Output of a DFT surrogate (not first-principles results).

We ran ML-r2SCAN on the (101) facet of Gd2O3 (space group #114) and found that its ionisation energy is 5.46 eV.

When the (111) facet of BaRe2Te4 (space group #60) is calculated with ML-r2SCAN, the ionisation energy is 4.28 eV.

When the (100) facet of Ba3SnO5 (space group #140) is calculated with ML-r2SCAN, the ionisation energy is 2.62 eV.

We ran ML-r2SCAN+D4 on the (0001) facet of Si3SnBi4Te3Se9 (space group #148) and found that its ionisation energy is 5.45 eV.

When the (100) facet of As2SeS2 (space group #12) is calculated with ML-r2SCAN+rVV10, the ionisation energy is 5.54 eV.

We ran ML-r2SCAN on the (101) facet of K2CuWSe4 (space group #70) and found that its ionisation energy is 3.77 eV.

When the (001) surface of PbBi2S4 (space group Pnma) is calculated with ML-r2SCAN, the ionisation energy is 5.70 eV.

We ran ML-r2SCAN on the (113) facet of Rb5DyO4 (space group #59) (remark: 4f levels left out) and found that its ionisation energy is 2.07 eV.